Sc2Al4Se9 (P21/m, No. 11) by ML-DFT-r2SCAN → κL (avg., isotopically pure, 300 K, r2SCAN-BTE) 1.6 W/m·K
NaZn6As4 (P-6m2, No. 187) by ML-DFT-r2SCAN → formation energy per atom -0.2 eV atom⁻¹
Li6CuB4O10 (P-1, No. 2), T = 300 K by ML-DFT-r2SCAN → κ_lat without phonon-isotope scattering 4 W/m·K
BaBiTe2Br (I4mm) by ML-DFT-HSE06 → predicted electronic band gap 0.9 eV